Approximate values: calculated results with some random noise added.

Note on Si_Zr–Al_Zr in baddeleyite (ZrO2): pairing energy for neutral pair from neutral constituents (energy released on pairing) with approximate HSE06 hybrid DFT is 1.14 eV.
Question: For O_i–Al_Si in Si, what is the pairing energy for neutral pair from neutral constituents (energy released on pairing) in approximate HSE06 hybrid DFT? Answer: about -0.2 eV.
As for Zr on In's site next to Zr on In's site in bixbyite In2O3 (Ia-3), the pairing energy for neutral pair from neutral constituents (energy released on pairing) with approximate HSE06 hybrid DFT comes out at about -0.26 eV.
For Al on Hf's site next to Ta on Hf's site in monoclinic HfO2 (P21/c), the pairing energy for neutral pair from neutral constituents (energy released on pairing) expected from approximate HSE06 hybrid DFT is about 4.4 eV.
The pairing energy for neutral pair from neutral constituents (energy released on pairing) that approximate HSE06 hybrid DFT assigns to V_Zn–Al_Zn in zinc-blende ZnS (F-43m, no. 216) is 2.90 eV.
As for Y on Ca's site next to interstitial H in CaF2 (Fm-3m), the pairing energy for neutral pair from neutral constituents (energy released on pairing) with approximate HSE06 hybrid DFT comes out at about 4.06 eV.
Note that the approximate HSE06 hybrid DFT pairing energy for neutral pair from neutral constituents (energy released on pairing) for P on C's site next to interstitial O in 4H-SiC (P63mc) is 0.02 eV.
Note that the approximate HSE06 hybrid DFT pairing energy for neutral pair from neutral constituents (energy released on pairing) for C on O's site next to C on O's site in HfZrO4 (Pc, an ordered alloy) (remark: a level of C_O–C_O may be missing) is about 4.66 eV.
For reference, the approximate HSE06 hybrid DFT pairing energy for neutral pair from neutral constituents (energy released on pairing) for Si_In–Se_P in InP is 0.10 eV.
The approximate HSE06 hybrid DFT pairing energy for neutral pair from neutral constituents (energy released on pairing) for N_i–H_i in Si is about 3.2 eV.
The short answer is that the approximate HSE06 hybrid DFT pairing energy for neutral pair from neutral constituents (energy released on pairing) for Li_i–Sc_Hf in baddeleyite-type HfO2 is 5.1 eV.
Approximate HSE06 hybrid DFT | S_N–Mg_Al in AlN | pairing energy for neutral pair from neutral constituents (energy released on pairing) | 4.8 eV
